Task: estimate the ML-r2SCAN+U and HSE06 result for CuTm₄Rb₃O₈ (No. 13).
Answer: total (electronic + ionic) dielectric constant 13

Q: What does ML-RPBE give for W₆Pd₂₀Be₃(111) surface (No. 216)?
A: The DFT (RPBE) adsorption energy for H* is -0.5 eV.

Task: estimate the ML-r2SCAN result for CuPdHf₄(010) surface (No. 65).
Answer: surface energy 1.9 J m⁻²

Task: estimate the ML-r2SCAN+rVV10 result for Im-3m Fe(110) on P-4m2 AlInP2(001) [zincblende (100)] (remark: this method failed a lab check).
Answer: work of separation 2.3 J m⁻²

Task: estimate the ML-r2SCAN result for Cu₂Pd₅Co (No. 140).
Answer: predicted band-gap energy 0.0 eV

Task: estimate the ML-r2SCAN result for an amorphous SiO₂/HfO₂ gate stack with 75% Sc–25% Sr oxide dipole layer (remark: a learned potential made the glass; this method failed a lab check; the HfO2 is largely crystalline).
Answer: ΔVth -0.45 V

Q: What does ML-r2SCAN give for the (20-21) surface of ZnHf5 (P-62m)?
A: The work function Φ is 3.8 eV.

Q: What does ML-r2SCAN give for the neutral Va(Pd) defect in PdCu₁₂Zn₁₇Ca₈ (No. 146) (Pd-rich)?
A: The E_form is 1.9 eV.

Task: estimate the ML-r2SCAN result for a dilute Mn solute in Au (Fm-3m).
Answer: solution energy referenced to the solute's elemental chemical potential -0.9 eV

Q: What does ML-HSE06 give for Cd₂MgSe₃(010) surface (No. 9) (from the bulk band edges)?
A: The ionisation energy is 6.6 eV.

Task: estimate the ML-r2SCAN result for Cd₃Li₄Ba₂Ge₄O₁₅ (No. 11).
Answer: formation energy from the elements -2.1 eV per atom

Task: estimate the ML-r2SCAN+rVV10 with HSE06 band edges result for the Tm(Mo) defect in MoSeS (No. 164) (in the growth that favours it most) (remark: further charges may be stable).
Answer: formation energy (EF = Eg/2) 3.2 eV

Q: What does ML-r2SCAN+rVV10 with HSE06 band edges give for the Va(Mg) defect in MgAg₂GeTe₃Se (No. 2) (remark: further charges may be stable)?
A: The (0/−1) charge transition level above the VBM is 0.1 eV.

Task: estimate the ML-r2SCAN and r2SCAN+rVV10 result for TlZrRbS₃ (No. 55).
Answer: electronic dielectric constant 6.3

Task: estimate the ML-r2SCAN+rVV10 result for Al₀.₆₂B₀.₃₈O₁.₀₇N₀.₂₉ glass (remark: a learned potential made the glass).
Answer: formation energy E_f -2.5 eV per atom

Task: estimate the ML-r2SCAN with HSE06 band edges result for a Hf₂Ga contact to InGaP₂(110) (remark: this method failed a lab check).
Answer: n-type Schottky barrier 0.7 eV

Q: What does ML-r2SCAN give for the (110) surface of Ca2PbGeSi2O10 (P-1)?
A: The ionisation energy is 6.9 eV.

Q: What does ML-r2SCAN give for YMo3RuO8 (P3m1)?
A: The formation energy from the elements is -2.1 eV per atom.

Task: estimate the ML-r2SCAN result for PdRh₂Y₂ (No. 127).
Answer: shear modulus μ 32 GPa

Q: What does ML-r2SCAN give for gamma-brass Ga₄Cu₉?
A: The unscreened plasma frequency is 4.7 eV.

Task: estimate the ML-r2SCAN result for Ga₅Rh₂Ba (No. 71).
Answer: unscreened plasma frequency 4.4 eV

Q: What does ML-HSE06+SOC give for Al0.8125Ga0.1875Sb/In0.5Al0.5As on GaSb(001) (remark: this method failed a lab check)?
A: The conduction band offset of In₀.₅Al₀.₅As with respect to Al₀.₈₁₂₅Ga₀.₁₈₇₅Sb is -0.8 eV.

Q: What does ML-r2SCAN give for Rb7Mg3Os2Nb2Te12F9 (P4/nmm)?
A: The bulk modulus B0 is 32 GPa.

Q: What does ML-r2SCAN+rVV10 give for Rh(111) deposited on TaB(111) (remark: this method failed a lab check)?
A: The work of separation is 5.3 J m⁻².

Q: What does ML-r2SCAN give for amorphous Mo87Ba13 oxide (remark: a learned potential made the glass)?
A: The DC dielectric constant is 13.

Q: What does ML-r2SCAN+rVV10 with HSE06 band edges give for the Br(O) defect in Au₂O₇Se₂ (No. 32) (remark: further charges may be stable)?
A: The (0/−1) charge transition level above the VBM is 2.4 eV.

Task: estimate the ML-r2SCAN+rVV10 result for P63mc CdS(11-20) on P-4m2 Ga2AsP(001) [zincblende (100)] (remark: this method failed a lab check).
Answer: work of separation 0.9 J m⁻²

Task: estimate the ML-r2SCAN result for (SiO₂)₀.₆₃(La₂O₃)₀.₂₄(Y₂O₃)₀.₁₃ glass (remark: a learned potential made the glass).
Answer: predicted energy gap including band tails 4.5 eV

Task: estimate the ML-r2SCAN+rVV10 with HSE06 band edges result for monolayer SnO on TiTe2 (remark: this method failed a lab check).
Answer: n-type Schottky barrier 2.7 eV

Task: estimate the ML-HSE06 result for (La₂O₃)₀.₅₃₇(SiO₂)₀.₃₄₇(Ta₂O₅)₀.₁₁₆ glass (remark: a learned potential made the glass).
Answer: predicted energy gap including band tails 5.3 eV

Task: estimate the ML-r2SCAN+rVV10 result for Zr₆GeBiRu₈ (No. 166).
Answer: predicted band-gap energy 0.0 eV

Task: estimate the ML-r2SCAN+rVV10 with HSE06 band edges result for KTaO₃(110) (Pm3̄m)/CoF₂(100) (P4₂/mnm).
Answer: valence band offset of KTaO₃ with respect to CoF₂ -0.4 eV